Estimates for ideal, clean interfaces

[ML-estimated r2SCAN+rVV10] Pt(001) on TaSi2(10−11) (C40 structure) (remark: this method has passed no lab check, and failed one on pairs that react): work of separation (WoS) = 4.93 J/m^2